Approximate values from a learned model for known or invented materials (not calculations):

melt-quenched amorphous 86.9ZrO$_{2}$-4.7La$_{2}$O$_{3}$-8.4SrO (mol%) by ML-r2SCAN+rVV10 (remark: a learned potential made the glass) -> density 5.46 g cm⁻³
melt-quenched amorphous 47.1TiO$_{2}$-14.9Ga$_{2}$O$_{3}$-25.3SnO$_{2}$-12.6WO$_{3}$ (mol%) by ML-r2SCAN+rVV10 (remark: a learned potential made the glass) -> density 5.24 g cm⁻³
amorphous Nb55Ca45 oxynitride with 18% N by ML-r2SCAN+rVV10 (remark: a learned potential made the glass) -> density 4.18 g cm⁻³
melt-quenched amorphous Ti$_{0.64}$Si$_{0.36}$O$_{0.8}$N$_{0.8}$ by ML-r2SCAN+rVV10 (remark: a learned potential made the glass) -> density 3.65 g cm⁻³
melt-quenched amorphous 50.4Ga$_{2}$O$_{3}$-49.6SiO$_{2}$ (mol%) by ML-r2SCAN+rVV10 (remark: a learned potential made the glass) -> density 4.00 g cm⁻³
melt-quenched amorphous Sn$_{11}$Si$_{15}$Te$_{66}$Se$_{8}$ by ML-r2SCAN+rVV10 (remark: a learned potential made the glass) -> density 5.13 g cm⁻³
amorphous W84S11In5 oxide by ML-r2SCAN+rVV10 (remark: a learned potential made the glass) -> density 5.16 g cm⁻³
melt-quenched amorphous Sr$_{17}$Sn$_{75}$Te$_{8}$ by ML-r2SCAN+rVV10 (remark: a learned potential made the glass) -> density 5.66 g cm⁻³
melt-quenched amorphous As$_{26}$Se$_{47}$Te$_{24}$S$_{3}$ by ML-r2SCAN+rVV10 (remark: a learned potential made the glass) -> density 4.74 g cm⁻³
a-Nb$_{55}$Co$_{45}$ by ML-r2SCAN (remark: a learned potential made the glass) -> density 8.73 g cm⁻³
a-Ni$_{83}$Si$_{12}$P$_{5}$ by ML-r2SCAN (remark: a learned potential made the glass) -> density 8.26 g cm⁻³
melt-quenched amorphous Sb$_{43}$Ge$_{26}$S$_{31}$ by ML-r2SCAN+rVV10 (remark: a learned potential made the glass) -> density 4.86 g cm⁻³